Estimated by a model fitted to DFT

hexagonal GaN, Ca substituting for Ga in the first coordination shell of Cu at an interstitial site / ML-estimated HSE06 (remark: shallow levels aren't counted) / +1/0 level below the conduction band minimum: 2.02 eV
wurtzite ZnO, complex of chlorine substituting for oxygen and tellurium on the oxygen site / ML-HSE06 (remark: shallow levels aren't counted) / E_C − ε(+2/+1): 2.35 eV
ZrSiO4 in I41/amd, one Mn atom in an interstitial position with one Y atom in place of a host Zr atom as its nearest neighbour / ML-predicted HSE06 (remark: shallow levels aren't counted) / E_C − ε(+1/0): 2.94 eV
HfZrO4 in Pc, Cd on Hf's site next to interstitial O, an ordered alloy / estimated HSE06 (remark: shallow levels aren't counted) / 0/-2 level below the conduction band minimum: 4.1 eV
c-indium oxide, complex formed by interstitial vanadium and substitutional Mo on the In site / ML-predicted HSE06 hybrid DFT (remark: shallow levels aren't counted) / Ec − ε(+4/+5): 1.37 eV
monoclinic ZrO2, Mg replacing a Zr atom next to W replacing a Zr atom / surrogate HSE06 (remark: shallow levels aren't counted) / 0/-1 thermodynamic level below the CBM: 1.81 eV
fluorite CaF2, C at a site normally held by F immediately neighbouring an extra Cr atom between lattice sites / ML-predicted HSE06 (remark: shallow levels aren't counted) / transition level below conduction band (0/-1): 2.9 eV
hafnon (HfSiO4), first-neighbour pair formed by the P_Hf substitutional defect and the K_i defect / surrogate HSE06 (remark: shallow levels aren't counted) / charge transition level (0/-2) below the conduction band minimum: 1.94 eV
rutile SnO2 in P42/mnm, Se on O's site next to a vacancy of Sn / surrogate HSE06 (remark: shallow levels aren't counted) / E_C − ε(+3/+2): 1.79 eV
germanium, Pd on the Ge sublattice immediately neighbouring a single P atom replacing Ge / estimated HSE06 (remark: shallow levels aren't counted) / E_C − ε(+1/0): 0.55 eV
hexagonal La2O3, complex of a K atom occupying a La site and a vacancy on the La site / ML-HSE06 (remark: shallow levels aren't counted) / transition level below conduction band (-3/-5): 3.29 eV